{"formula": "SnPd5Mg2", "sg": "Pbam", "xc": "ML-r2SCAN", "compression modulus [GPa]": 137}
{"formula": "MgCu4Si", "sg": "P-421m", "xc": "ML-r2SCAN", "compression modulus [GPa]": 126}